Compound	Symmetry	Case	Theory	Remark	Result
face-centered cubic Pd	-	single iridium impurity atom	ML-DFT (r2SCAN)	-	solution energy E_sol (elemental solute reference) 0.46 eV
NiNbZn2	Cmcm	(113) slab	ML-DFT (r2SCAN)	-	vacuum work function 4.46 eV
crystalline Mo3Hf on amorphous ZrO2	-	-	ML-DFT (r2SCAN)	a learned potential made the glass	unrelaxed work of adhesion 3.47 J m⁻²
Sr3NiNb2O9	P-3m1	(01-12) slab	ML-r2SCAN+U	-	surface energy per unit area 1.07 J m⁻²